Machine-learning estimates, not calculations

ML-estimated r2SCAN+rVV10 gives P-3m1 CaMg2Bi2(0001) on P63/mmc WS2(0001) an interface separation energy of 0.4 J/m^2.

ML-estimated r2SCAN+rVV10 predicts that fcc Cu (110)/body-centered cubic V (110) has an interface separation energy of 4 J/m^2.

ML-estimated r2SCAN+rVV10 predicts that hexagonal C (0001)/orthorhombic Ge₂ON₂ (100) (remark: this method failed a lab check: work of separation) has an interface separation energy of 0.4 J/m^2.

ML-estimated r2SCAN+rVV10 predicts that cubic HoTe (100)/tetragonal CrO₂ (101) has an interface separation energy of 2.6 J/m^2.

ML-estimated r2SCAN+rVV10 predicts that orthorhombic CdP₂ (100)/cubic PbTiO₃ (110) has an interface separation energy of 0.9 J/m^2.

ML-estimated r2SCAN+rVV10 predicts that tetragonal PdHg (101)/wurtzite-stannite Cu₂HgSiS₄ (010) (remark: this method failed a lab check: work of separation) has an interface separation energy of 0.8 J/m^2.

ML-estimated r2SCAN+rVV10 gives ε-Cu₁₅Si₄ (100)/tetragonal Ta₂Se (001) an interface separation energy of 0.8 J/m^2.

ML-estimated r2SCAN+rVV10 predicts that rhombohedral perovskite CsGeI₃ (112̄0)/tetragonal PbTiO₃ (100) has an interface separation energy of 0.3 J/m^2.